Estimates, from a fitted model

# ML-estimated static dielectric constant; ML-estimated band gap [electronvolts]
SrSn(GeO3)3, 8.7 4.64
PrSCl, 13.9 2.94
Bi0.24Y0.76VO4, 17.6 2.95
YLuO3, 16.9 5.89
ScSb4Se6(SeH)3, 42.0 1.27
Nd6S10O39, 8.1 7.03
La2MgCu2RuO8, 21.8 0.99
K2MgS2O6, 6.4 6.52
Na4Co7As6O24, 8.6 3.03
DyK3P2O8, 9.1 7.35
Sr1.7Ba0.3TiSi2O8, 15.5 4.40
CaTl3F11, 10.3 4.50
EuAl2Se2Cl16, 4.49 2.84
Ag2TeO4, 10.1 2.08
KFe(PO3)(OH)2, 7.3 3.24